crystal; space group; case; theory; remark; result
Ba3CoGeSe10S2; C2/m; (20-1) surface, from the bulk band edges; ML-r2SCAN+rVV10; -; ionization energy 4.99 eV
amorphous Sb61Al28Ta11 oxide; -; -; ML-r2SCAN meta-GGA; a learned potential made the glass; formation energy -2.24 eV/atom
CaLa3Mo4C8; Fmmm, No. 69; -; ML-r2SCAN meta-GGA; -; plasma frequency 2.88 eV
Ge0.29Se0.33S0.38 glass; -; -; ML-r2SCAN+rVV10; a learned potential made the glass; formation energy -0.21 eV/atom
LuFe4Ge2; Pnnm, No. 58; -; ML-DFT (PBEsol); -; phonon-limited resistivity at 300 K 53 μΩ cm
Ba2Y2O5; C2/m, No. 12; N at the O position (NO); ML-HSE06 hybrid DFT; further charges may be stable; transition level above valence band (0/-1) 1.95 eV
Na10CaGdPbNO10; Pmm2, No. 25; -; ML-HSE06 hybrid DFT; -; estimated band gap 1.79 eV
WSSe monolayer (Se side down) in contact with NiSi2(111); -; -; ML-r2SCAN+rVV10; -; unrelaxed work of separation 0.36 J/m²
Pt(111) on TaN(001) (rock salt structure); -; -; ML-r2SCAN+rVV10; this method failed a lab check; work of separation 4.21 J/m²
elemental ruthenium; P6_3/mmc, No. 194; Sn at infinite dilution; ML-r2SCAN meta-GGA; -; heat of solution from its element 0.83 eV
Mn2(TeO3)Br2; P2_1/m, No. 11; -; ML-r2SCAN+U; -; estimated band gap 3.05 eV
Ta3AlZnIn2O13; P-1; -; ML-r2SCAN meta-GGA; -; estimated band gap 3.75 eV
Mn8AlSi7Pu16; I-4, No. 82; -; ML-r2SCAN meta-GGA; -; shear modulus 43.6 GPa
In4TiTe4 (102); I-42m, No. 121; from the bulk band edges; ML-r2SCAN meta-GGA; -; ionization energy 4.69 eV
LaNi4V; Cmmm; (131) surface; ML-r2SCAN meta-GGA; -; surface energy 1.75 J/m²
HfZrO4; I41/a; interstitial Na, in the growth that favours it most; ML-r2SCAN with HSE06 band edges; further charges may be stable; formation energy with Fermi level in mid gap 1.69 eV
VTa6Mo2C8; P-1; -; ML-r2SCAN meta-GGA; -; shear modulus 197 GPa
WSSe monolayer (Se side down) in contact with Mo(111); -; -; ML-r2SCAN+rVV10 with HSE06 band edges; this method failed a lab check; electron barrier 0.75 eV
fcc copper; -; Sn at infinite dilution; ML-r2SCAN meta-GGA; -; heat of solution from its element 0.53 eV
WN(0001) grown on Dy2O3(110); -; -; ML-r2SCAN+rVV10; this method failed a lab check; work of separation 2.20 J/m²
hexagonal β-cuprous thiocyanate; -; Si at the N position (SiN); ML-HSE06 hybrid DFT; further charges may be stable; transition level above valence band (+1/0) 0.48 eV
monolayer WSSe (S side down) on IrTe2; -; -; ML-r2SCAN+rVV10 with HSE06 band edges; this method failed a lab check; electron barrier 0.85 eV
Pt2Si on ZnS(001); -; -; ML-r2SCAN meta-GGA; -; interface energy 1.27 J/m²
Mg2Sc2Te5; Cm, No. 8; -; ML-r2SCAN meta-GGA; without LO-TO splitting; highest zone-center phonon 280 cm⁻¹